Estimated by a model fitted to DFT

According to ML-predicted r2SCAN+rVV10, Pa3̄ PdAs₂ (110) on top of I4̄2d CuAlTe₂ (110) (remark: this method failed a lab check: work of separation) has a work of separation (WoS) of 1.15 J m-2.
At the ML-predicted r2SCAN+rVV10 level, Fm3̄m LiBr (100) on top of P4/nmm NaMgAs (001) shows a work of separation (WoS) of 0.28 J m-2.
At the ML-predicted r2SCAN+rVV10 level, P6₃/mmc Ti₂AlC (0001) on top of Fm3̄m YB₁₂ (111) shows a work of separation (WoS) of 8.41 J m-2.
At the ML-predicted r2SCAN+rVV10 level, P-421m BaSe3(100) on R-3m RbTbS2(0001) shows a work of separation (WoS) of 0.43 J m-2.